Rough figures, taken from calculations and perturbed at random.

At the approximate r2SCAN with hybrid band edges level, the VBO (barrier for holes from 4H-SiC into Ti0.9B0.1O1.95) for the 4H-SiC–a-Ti0.9B0.1O1.95 interface (remark: a learned potential made the glass) is 2.0 eV.
The approximate HSE06+SOC ΔΦ_Bn for a-Ti0.50Si0.50/Si interface model 3 with Ga_Si in plane 4 (site 1, 4 Si in the first shell) is 0.80 eV.
With approximate PBE0, the E(0/-2) - E_VBM for the H–H complex (H_i–H_i) in h-boron nitride (#194) is 5.2 eV.
Property: upper bound on the 3D migration barrier; system: C_i migration in wurtzite zinc oxide (#186, doubly positive); approximate DFT (r2SCAN) value: about 0.97 eV.
The table lists the approximate r2SCAN with HSE06 band edges Schottky barrier to the conduction band for the Si(110)–HfN interface (remark: this method failed its lab check) as 0.49 eV.
At the approximate DFT (r2SCAN) level, the E_bind (energy cost of separating the pair) for (Hf_Al-N_O)^{+1} formed from Hf_Al^{+1} + N_O^{0} for the N–Hf complex (N_O–Hf_Al) in alpha-alumina is about 0.38 eV.
Turning to P incorporated on the Si sublattice in hafnium silicate (#141) (remark: some electrons of P_Si(-5) may be the host's own; P_Si(-5) may not be converged), the approximate hybrid DFT (HSE06) metastable E(-4/-5) - E_VBM amounts to about 6.95 eV.
The approximate hybrid DFT (HSE06) prediction for the E_bind (energy cost of separating the pair) for neutral defects of the vacancy–F complex (Vac_O–F_O) in bixbyite yttrium oxide is about 0.5 eV.
The approximate hybrid DFT (HSE06) E_bind (energy cost of separating the pair) for (Mg_C-Vac_C)^{-2} formed from Mg_C^{-1} + Vac_C^{-1} for Mg on C's site next to a vacancy of C in C (Fd-3m) is 8.10 eV.
Density functional theory with approximate hybrid DFT (HSE06) puts the segregation energy E_seg from the In0.5Ga0.5P interior for N in place of As or P at the interface of In0.5Ga0.5P on GaAs(001) (1.56×10¹⁴ per cm²) at 0.0 eV.
The predicted work of separation (WoS) for bcc Mo(100) on a tetragonal Zr3GeO8(001) substrate (remark: this method failed a lab check: work of separation), using approximate r2SCAN+rVV10, is 2.27 J/m^2.
If approximate r2SCAN (VASP, on a learned potential's structure, cutoff ev: 450, mesh ang: 32, semicore: True) is used for a (11-23) grain boundary in Ru with O in hole 2, the resulting grain boundary segregation energy per defect is about -1.46 eV.
[approximate DFT (r2SCAN)] The vacancy–solute binding energy (positive values indicate attraction) for vacancy-assisted diffusion of substitutional Zn on Au sites in fcc gold (#225) is 0.04 eV.
Turning to the Sn–Sn complex (Sn_C–Sn_C) in diamond (carbon) (remark: Sn_C–Sn_C(0) may not be converged), the approximate hybrid DFT (HSE06) E_bind (energy cost of separating the pair) for neutral defects amounts to -4.73 eV.
According to approximate hybrid DFT (HSE06), the E_bind (energy cost of separating the pair) for neutral defects for the Mg–Mg complex (Mg_Ti–Mg_Ti) in tetragonal strontium titanate (remark: sensitive to the host's soft mode; the perfect host can distort, which the reference lacks; the host may rearrange around Mg_Ti–Mg_Ti(0); the host may rearrange around Mg_Ti(0)) equals 0.14 eV.
